* Zr3SnO2(AsO4)4 (C2/m), neutral O vacancy, in the oxygen-rich limit: ML-r2SCAN meta-GGA defect formation energy 2.08 eV
* LuLa2 (Fd-3m), (100)-oriented surface: ML-r2SCAN meta-GGA work function 2.85 eV
* Dy2O2Te(101)/rhombohedral YSF(0001) junction: ML-r2SCAN+rVV10 (remark: this method failed a lab check) work of separation 0.80 J/m²
* NaLaSiSe4 (P21): ML-r2SCAN and r2SCAN+rVV10 electronic permittivity 5.45
* Fr8Li4Sc3InCl24 (P21): ML-r2SCAN+rVV10 mean electron mass 9.6 m_e
* junction between In0.1875Al0.125Ga0.6875As and In0.1875Ga0.8125P, pseudomorphic on Zn0.375Mg0.625S(110): ML-HSE06 + spin-orbit coupling (remark: this method failed a lab check) hole barrier from the first layer into the second 0.61 eV
* SmPdGe2 (Cmcm): ML-r2SCAN meta-GGA shear modulus 37.5 GPa
* TbAl4In (F-43m): ML-r2SCAN meta-GGA shear modulus 36.0 GPa